According to ML-r²SCAN, Zr5Ge3/GaAs(100) has an interface energy of 0.12 J/m2. At the ML-r²SCAN level, Li2SnSiO5 (space group P4/nmm) shows a hole effective mass of 2.16 mₑ. At the ML-r²SCAN level, LaYMgO4 (space group P212121) shows a predicted band gap E_g of 4.51 eV. According to ML-r²SCAN, Ba2MgAsP (space group C2/m) has a r2SCAN high-frequency relative permittivity of 7.57. At the ML-r²SCAN level, NH4CsBr2 (space group I41/amd) shows an ε_s of 7.1. According to ML-HSE, Ge48Si6Se46 glass (remark: a learned potential made the glass) has a predicted electronic gap not counting tail states of 1.76 eV. According to ML-r2SCAN+rVV10, a neutral vacant Mg site (Va_Mg) in ordered Mg0.25Zn0.75Te (space group I-42m) (Mg-rich conditions) has a ΔE_f of 3.77 eV. At the ML-r2SCAN+rVV10 level, Zr0.87Al0.13O1.222N0.475 glass (remark: a learned potential made the glass) shows a modulus of elasticity of 149 GPa. According to ML-HSE, phosphorus(V) sulfide (space group R3) has a predicted band gap E_g of 3.35 eV. At the ML-r²SCAN level, 62.2SrO-34.2GeO2-3.6Sc2O3 glass (mol%) (remark: a learned potential made the glass) shows a formation energy per atom of -2.85 eV per atom. According to ML-r²SCAN, wurtz-stannite Ag2CdGeS4 has a direction-averaged coefficient of linear thermal expansion (CLTE) at room temperature of 7.1 ppm/K. According to ML-r2SCAN on a learned potential's paths, S vacancy hopping in AlTa4S8 (space group P63/mmc) (path: the easiest) has an E_mig of 2.41 eV. According to ML-r²SCAN, NaLiCaBeAu2F12 (space group Cmcm) has a bulk modulus B of 41.0 GPa. At the ML-r2SCAN with HSE06 band edges level, LaIr2/Ge(111) (remark: this method failed a lab check) shows an n-type Schottky barrier of 0.51 eV. At the ML-r2SCAN+rVV10 level, CuGaBrCl3 (space group P1) shows an electron effective mass m* of 0.46 mₑ. At the ML-r²SCAN level, a (100)-oriented surface of CuBi2O4 (space group Cmce) shows a surface energy of 0.46 J/m2.